amorphous B61La39 oxynitride with 42% N by ML-r2SCAN meta-GGA (remark: a learned potential made the glass) => zero-frequency dielectric constant 15
amorphous Sn70Ga16Al9La5 oxide by ML-r2SCAN meta-GGA (remark: a learned potential made the glass) => zero-frequency dielectric constant 14
TiO<sub>2</sub>–WO<sub>3</sub>–SiO<sub>2</sub> glass (51 mol% TiO<sub>2</sub>, 31 mol% WO<sub>3</sub>, 18 mol% SiO<sub>2</sub>) by ML-r2SCAN meta-GGA (remark: a learned potential made the glass) => zero-frequency dielectric constant 14
Ta<sub>2</sub>O<sub>5</sub>–La<sub>2</sub>O<sub>3</sub>–Na<sub>2</sub>O–Y<sub>2</sub>O<sub>3</sub> glass (59 mol% Ta<sub>2</sub>O<sub>5</sub>, 22 mol% La<sub>2</sub>O<sub>3</sub>, 10 mol% Na<sub>2</sub>O, 9 mol% Y<sub>2</sub>O<sub>3</sub>) by ML-r2SCAN meta-GGA (remark: a learned potential made the glass) => zero-frequency dielectric constant 19
La<sub>2</sub>O<sub>3</sub>–TeO<sub>2</sub>–Bi<sub>2</sub>O<sub>3</sub> glass (40.2 mol% La<sub>2</sub>O<sub>3</sub>, 42.5 mol% TeO<sub>2</sub>, 17.3 mol% Bi<sub>2</sub>O<sub>3</sub>) by ML-r2SCAN meta-GGA (remark: a learned potential made the glass) => zero-frequency dielectric constant 20
Hf<sub>44</sub>Ge<sub>33</sub>S<sub>23</sub> glass by ML-r2SCAN meta-GGA (remark: a learned potential made the glass) => zero-frequency dielectric constant 19
amorphous Al67B25Si8 oxide by ML-r2SCAN meta-GGA (remark: a learned potential made the glass) => zero-frequency dielectric constant 6.8
TiO<sub>2</sub>–GeO<sub>2</sub>–La<sub>2</sub>O<sub>3</sub> glass (68.8 mol% TiO<sub>2</sub>, 23.7 mol% GeO<sub>2</sub>, 7.5 mol% La<sub>2</sub>O<sub>3</sub>) by ML-r2SCAN meta-GGA (remark: a learned potential made the glass) => zero-frequency dielectric constant 22
amorphous Zn70Al13S10Si7 oxide by ML-r2SCAN meta-GGA (remark: a learned potential made the glass) => zero-frequency dielectric constant 10
TiO<sub>2</sub>-HfO<sub>2</sub> glass (molar ratio 57:43) by ML-r2SCAN meta-GGA (remark: a learned potential made the glass) => zero-frequency dielectric constant 25
amorphous Si79Zr14Ba7 oxynitride with 29% N by ML-r2SCAN meta-GGA (remark: a learned potential made the glass) => zero-frequency dielectric constant 8
ZrO<sub>2</sub>–HfO<sub>2</sub>–La<sub>2</sub>O<sub>3</sub>–SiO<sub>2</sub> glass (39.3 mol% ZrO<sub>2</sub>, 32.6 mol% HfO<sub>2</sub>, 12.4 mol% La<sub>2</sub>O<sub>3</sub>, 15.7 mol% SiO<sub>2</sub>) by ML-r2SCAN meta-GGA (remark: a learned potential made the glass) => zero-frequency dielectric constant 19
B<sub>45</sub>H<sub>36</sub>Zr<sub>11</sub>C<sub>8</sub> glass (ρ = 2.343 g/cm³) by ML-r2SCAN meta-GGA (remark: a learned potential made the glass) => zero-frequency dielectric constant 15
amorphous Te62Si21Zr11Hf6 oxide by ML-r2SCAN meta-GGA (remark: a learned potential made the glass) => zero-frequency dielectric constant 15
amorphous Al53B47 oxynitride with 42% N by ML-r2SCAN meta-GGA (remark: a learned potential made the glass) => zero-frequency dielectric constant 7.4
HfO<sub>2</sub>–Ga<sub>2</sub>O<sub>3</sub>–SiO<sub>2</sub> glass (57.5 mol% HfO<sub>2</sub>, 25 mol% Ga<sub>2</sub>O<sub>3</sub>, 17.5 mol% SiO<sub>2</sub>) by ML-r2SCAN meta-GGA (remark: a learned potential made the glass) => zero-frequency dielectric constant 13
amorphous Si35Se59S6 by ML-r2SCAN meta-GGA (remark: a learned potential made the glass) => zero-frequency dielectric constant 5.7
La<sub>61</sub>Ga<sub>21</sub>P<sub>18</sub> glass by ML-r2SCAN meta-GGA (remark: a learned potential made the glass) => zero-frequency dielectric constant 22
Si<sub>0.81</sub>P<sub>0.19</sub>O<sub>0.36</sub>N<sub>1.15</sub> glass by ML-r2SCAN meta-GGA (remark: a learned potential made the glass) => zero-frequency dielectric constant 8
non-crystalline SiLaON (24.7 at.% Si, 13.3 at.% La, 47.8 at.% O and 14.3 at.% N) by ML-r2SCAN meta-GGA (remark: a learned potential made the glass) => zero-frequency dielectric constant 13
Al<sub>2</sub>O<sub>3</sub>–Na<sub>2</sub>O–HfO<sub>2</sub> glass (58.4 mol% Al<sub>2</sub>O<sub>3</sub>, 18.6 mol% Na<sub>2</sub>O, 23 mol% HfO<sub>2</sub>) by ML-r2SCAN meta-GGA (remark: a learned potential made the glass) => zero-frequency dielectric constant 9
amorphous Ta79Ti13Si8 oxide by ML-r2SCAN meta-GGA (remark: a learned potential made the glass) => zero-frequency dielectric constant 18
amorphous Y30Ca25P23Si22 oxynitride with 30% N by ML-r2SCAN meta-GGA (remark: a learned potential made the glass) => zero-frequency dielectric constant 12
amorphous Nb67Al33 oxide by ML-r2SCAN meta-GGA (remark: a learned potential made the glass) => zero-frequency dielectric constant 16